According to ML-r²SCAN+rVV10, the (110) surface of W₂CuSn (Pm, monoclinic) has a surface energy of 1.81 J/m2.
At the ML-DFT (r2SCAN) level, Ca₃BiV₃O₁₂ (C2/m, monoclinic) shows a hole mass of 3.9 m_e.
At the ML-r²SCAN+rVV10 with HSE06 band edges level, monolayer ZrNCl on RhTe2 (remark: this method failed a lab check) shows an electron barrier of 0.50 eV.
At the ML-r²SCAN with HSE06 band edges level, Naᵢ in ferroelectric orthorhombic HfO₂ (under the most favorable growth conditions for the defect) (remark: further charges may be stable) shows a formation energy with Fermi level in mid gap of 2.32 eV.
According to ML-DFT (r2SCAN), the (110) surface of ZnInAsSe (Pmn21) has an ionization energy of 5.41 eV.
At the ML-r²SCAN+D3 level, Se₀.₇₁S₀.₂₉ glass (remark: a learned potential made the glass) shows a formation energy of 0.08 eV/atom.
At the ML model of a learned potential level, silicon scandium aluminum oxynitride glass (Sc/(Si+Sc+Al) = 0.18, Al/(Si+Sc+Al) = 0.07, N/(N+O) = 0.06) shows a density of 2.50 g/cm³.
According to ML-r²SCAN with HSE06's shift, amorphous W75Mg25 oxide (remark: a learned potential made the glass; this method failed a lab check) has a predicted Tauc gap of 4.24 eV.